Surrogate-model predictions

Crystal	Space group	System	Theory	Remark	Result
wurtzite GaN	P63mc	Na on Ga's site next to interstitial F	ML-estimated HSE06	shallow levels aren't counted	transition level above valence band (-2/-3) 2.14 eV
wurtzite beryllium oxide	P6₃mc, No. 186	carbon–chromium complex (C_Be–Crᵢ)	estimated HSE06	shallow levels aren't counted	transition level above valence band (+4/+3) 2.39 eV
GaSb (gallium antimonide)	-	fluorine–silicon complex (F_Sb–Si_Sb)	estimated HSE06	shallow levels aren't counted	transition level above valence band (+1/-1) 0.45 eV
InGaZnO₄ (IGZO)	P2/m, No. 10	beryllium–oxygen complex (Be_Zn–Oᵢ), ordered alloy phase	ML-HSE06	shallow levels aren't counted	transition level above valence band (0/-2) 2.88 eV
rutile tin dioxide	-	calcium–silicon complex (Ca_Sn–Si_Sn)	ML-predicted HSE06	shallow levels aren't counted	transition level above valence band (0/-1) 1.08 eV
cubic O3Y2	-	N interstitial complexed with substitutional Mn on the Y site	estimated HSE06	shallow levels aren't counted	transition level above valence band (-1/-2) 3.38 eV
rhombohedral lanthanum aluminate	-	niobium–sulfur complex (Nb_Al–S_O)	ML-predicted HSE06	shallow levels aren't counted	transition level above valence band (+4/+2) 1.28 eV
monoclinic zirconia	P2₁/c, No. 14	lanthanum–sodium complex (La_Zr–Naᵢ)	ML-HSE06	shallow levels aren't counted	transition level above valence band (+2/+1) 0.27 eV
monoclinic gallium oxide	-	lithium–manganese complex (Li_Ga–Mn_Ga)	ML-HSE06	shallow levels aren't counted	transition level above valence band (-2/-3) 3.79 eV
alpha-Al2O3	R-3c	Ag on Al's site next to Y on Al's site	ML-estimated HSE06	shallow levels aren't counted	transition level above valence band (+1/0) 0.55 eV
monoclinic HfO2	P21/c	N on O's site next to Sc on Hf's site	estimated HSE06	shallow levels aren't counted	transition level above valence band (+5/+4) 0.36 eV
2H-MoS2	P63/mmc	Hf on Mo's site next to a vacancy of S	surrogate HSE06	shallow levels aren't counted	transition level above valence band (0/-1) 0.11 eV
4H-silicon carbide	P6₃mc, No. 186	chromium–oxygen complex (Crᵢ–Oᵢ)	surrogate HSE06	shallow levels aren't counted	transition level above valence band (+2/+1) 1.18 eV
zircon (ZrSiO₄)	-	beryllium–germanium complex (Be_Zr–Ge_Zr)	ML-HSE06	shallow levels aren't counted	transition level above valence band (-2/-4) 5.11 eV
alpha-quartz germanium dioxide	-	lanthanum–lanthanum complex (La_Ge–La_Ge)	ML-HSE06	shallow levels aren't counted	transition level above valence band (0/-1) 2.24 eV
HfSiO4	I41/amd	Al on Si's site next to Fe on Hf's site	ML-predicted HSE06	shallow levels aren't counted	transition level above valence band (-1/-2) 2.03 eV
MgO (magnesium oxide)	-	niobium–vacancy complex (Nb_Mg–v_O)	estimated HSE06	shallow levels aren't counted	transition level above valence band (+2/+1) 3.44 eV
bixbyite indium oxide	-	beryllium–oxygen complex (Be_In–O_In)	ML-HSE06	shallow levels aren't counted	transition level above valence band (0/-1) 2.49 eV
ZnTe (zinc telluride)	-	silicon–tellurium complex (Si_Te–Teᵢ)	ML-estimated HSE06	shallow levels aren't counted	transition level above valence band (+2/0) 0.14 eV
cuprite (cuprous oxide)	-	tellurium–hydrogen complex (Te_O–Hᵢ)	ML-predicted HSE06	shallow levels aren't counted	transition level above valence band (+1/0) 1.15 eV
hexagonal boron nitride	-	manganese–nitrogen complex (Mn_B–N_B)	ML-HSE06	shallow levels aren't counted	transition level above valence band (+1/0) 1.65 eV
Ge (germanium)	-	zinc–oxygen complex (Zn_Ge–Oᵢ)	ML-estimated HSE06	shallow levels aren't counted	transition level above valence band (0/-1) 0.08 eV
fluorite calcium fluoride	-	oxygen–vacancy complex (O_F–v_F)	ML-estimated HSE06	shallow levels aren't counted	transition level above valence band (+3/+2) 0.42 eV
wurtzite AlN	P63mc	Cl on N's site next to Fe on Al's site	ML-HSE06	shallow levels aren't counted	transition level above valence band (+1/0) 5.13 eV
C-type scandium oxide	-	beryllium–vacancy complex (Be_Sc–v_O)	surrogate HSE06	shallow levels aren't counted	transition level above valence band (0/-1) 4.86 eV
β-Si3N4	P63/m	Y on Si's site next to Zn on Si's site	estimated HSE06	shallow levels aren't counted	transition level above valence band (0/-1) 0.93 eV
alpha-quartz silica	-	gallium–hydrogen complex (Ga_Si–Hᵢ)	surrogate HSE06	shallow levels aren't counted	transition level above valence band (+1/0) 0.23 eV
HfZrO₄ (HZO)	Pc, No. 7	potassium–silicon complex (K_Hf–Si_Hf), ordered alloy phase	ML-predicted HSE06	shallow levels aren't counted	transition level above valence band (+1/-1) 1.14 eV
cubic diamond (carbon)	-	arsenic–titanium complex (As_C–Ti_C)	estimated HSE06	shallow levels aren't counted	transition level above valence band (0/-1) 4.27 eV
Si (silicon)	-	palladium–sodium complex (Pd_Si–Naᵢ)	ML-HSE06	shallow levels aren't counted	transition level above valence band (+1/0) 0.52 eV
CuAu-I ordered InGaAs₂	P-4m2, No. 115	strontium–oxygen complex (Sr_Ga–Oᵢ), ordered alloy phase	ML-predicted HSE06	shallow levels aren't counted	transition level above valence band (0/-1) 0.15 eV